Output of a DFT surrogate.

film of Cd(0001) on MnP-type NiSi(210) by ML-r²SCAN+rVV10 (remark: this method failed a lab check) => work of separation 1.66 J m-2
amorphous GeON (33.9 at.% Ge, 62.8 at.% O and 3.3 at.% N) by ML-r²SCAN+rVV10 (remark: a learned potential made the glass) => energy of formation -1.62 eV per atom
MgLu2O4 in Cmcm, (130) surface by ML-DFT-r2SCAN => ionization potential 4.74 eV
orthorhombic Pt2Se in Pnma by ML-r²SCAN+rVV10 => formation energy from the elements -0.07 eV per atom
Ba4Zr3S10 in I4/mmm, (001) surface by ML-DFT-r2SCAN => surface energy γ 0.38 J m-2
monoclinic SrAcZnF7 in P2_1/c by ML-DFT-r2SCAN => effective mass of electrons 0.58 m_e
trigonal Ba2CaSe3 in P-3m1, H substitutional on Se by ML-r²SCAN+rVV10 with HSE06 band edges (remark: further charges may be stable) => trap level Et − Ev (+/0) 2.09 eV
GaS(0001) [P6_3/mmc]/Ge(110) [Fd-3m], fit 2 by ML-r²SCAN+rVV10 (remark: this method failed a lab check) => work of separation 0.22 J m-2
junction between β-Al0.25In0.25Ga1.5O3 and β-Al1.5In0.25Ga0.25O3 (substrate: β-In0.25Ga1.75O3(−201)) by an ML model of a dielectric-dependent hybrid + SOC (remark: this method failed a lab check) => ΔEc (β-Al1.5In0.25Ga0.25O3 relative to β-Al0.25In0.25Ga1.5O3) 0.85 eV
tetragonal Co5B3 in I4/mcm, neutral Co-site vacancy, Co-rich conditions by ML-DFT-r2SCAN => E_f 1.38 eV
monoclinic KTmPH2O6 in C2 by ML-DFT-HSE06 (remark: 4f levels left out) => estimated energy gap 6.84 eV
MgZn2Fe5Cu2O14 in R-3m by ML-DFT-HSE06 => estimated energy gap 0.03 eV
Cmcm TiSi2(021) on I-42d SiO2(100), fit 2 by ML-r²SCAN+rVV10 with HSE06 band edges (remark: this method failed a lab check) => n-type Schottky barrier 2.97 eV
film of In(101) on wolframite-type MgWO4(−111) by ML-r²SCAN+rVV10 (remark: this method failed a lab check) => work of separation 0.41 J m-2
tetragonal BaAuIn2Al in I4mm by ML-DFT-r2SCAN => B0 56 GPa
amorphous Si69Al31 oxynitride with 28% N by ML-r²SCAN+rVV10 (remark: a learned potential made the glass) => material density 2.72 g/cm3
tetragonal AgAlSnSe4 in I-4 by ML-r²SCAN+rVV10 => average LTC at room temperature excluding isotope scattering, from r2SCAN Boltzmann transport calculations 1.98 W/mK
cubic TiNbOs2 in Fm-3m, (210) slab by ML-DFT-r2SCAN => vacuum work function 4.08 eV
trigonal Na2Hf in P-3m1, (01-13) slab by ML-r²SCAN+rVV10 => vacuum work function 2.85 eV
amorphous SrScON (45.8 at.% Sr, 6.2 at.% Sc, 33.6 at.% O and 14.4 at.% N) by ML-r²SCAN+rVV10 (remark: a learned potential made the glass) => E 50.2 GPa
amorphous strontium aluminum titanium oxide (Al/(Sr+Al+Ti) = 0.38, Ti/(Sr+Al+Ti) = 0.23) by ML-DFT-r2SCAN (remark: a learned potential made the glass) => static dielectric constant 11.9
amorphous lutetium tin magnesium oxide (Sn/(Lu+Sn+Mg) = 0.16, Mg/(Lu+Sn+Mg) = 0.11) by ML-DFT-r2SCAN (remark: a learned potential made the glass) => static dielectric constant 15.2
HfN(100) contact to PdSe2 monolayer by ML-r²SCAN+rVV10 with HSE06 band edges (remark: this method failed a lab check) => n-type Schottky barrier 1.00 eV
tetragonal Cd2SnSiAs4 in I-4, Nd substitutional on Cd by ML-DFT-HSE06 (remark: further charges may be stable; 4f levels left out) => trap level Et − Ev (+/0) 0.88 eV
Pd2Si(10-10) [P-62m]/Al4CO4(110) [Cmc2_1] by ML-r²SCAN+rVV10 with HSE06 band edges (remark: this method failed a lab check) => n-type Schottky barrier 2.59 eV
Y3Ga5O12 garnet, (100) slab by ML-DFT-r2SCAN => ionization potential 6.01 eV
YAg2Zn9 in R-3m, (11-20) surface by ML-DFT-r2SCAN => vacuum work function 4.27 eV
NiZn on top of amorphous HfO2 by ML-DFT-r2SCAN (remark: a learned potential made the glass; this method failed a lab check) => effective workfunction Φ_eff 3.85 eV
cubic Mn in P4_132, dilute solid solution of titanium by ML-DFT-r2SCAN => solution energy relative to the elemental solute -0.20 eV
junction between CdS0.8125Se0.1875 and Zn0.1875Mg0.8125Se (substrate: GaAs(001)) by ML-HSE06 + SOC (remark: this method failed a lab check) => ΔEv (CdS0.8125Se0.1875 relative to Zn0.1875Mg0.8125Se) 0.22 eV
orthorhombic Y3Sb2Se in Immm by ML-r²SCAN, quasi-harmonic to first order => r2SCAN-calculated average linear thermal expansivity at room temperature 11.1 ×10⁻⁶ K⁻¹
monoclinic K3Sc5AsI11(IH)2 in P2/c by ML-DFT-r2SCAN => formation energy from the elements -1.40 eV per atom